Estimated by a model fitted to DFT

SrSnO$_3$(001) covered by Ni(001) by surrogate r2SCAN+rVV10 (remark: this method failed a lab check: a work of adhesion's change between two substrates) -> interface separation energy 2.3 J/m^2
Ta$_2$C(01$\bar{1}$1) (P$\bar{3}$m1) with a Nb$_2$AlC(0001) (P6$_3$/mmc) overlayer by surrogate r2SCAN+rVV10 -> work of separation per unit area 5.06 J/m^2
Fm-3m ThN(100) on Pnma Ir2Si(010) by surrogate r2SCAN+rVV10 -> work of separation per unit area 3.24 J/m^2
NbFeSb(110) (F$\bar{4}$3m) with a NdS(100) (Fm$\bar{3}$m) overlayer by surrogate r2SCAN+rVV10 (remark: this method failed a lab check: work of separation) -> work of separation per unit area 1.72 J/m^2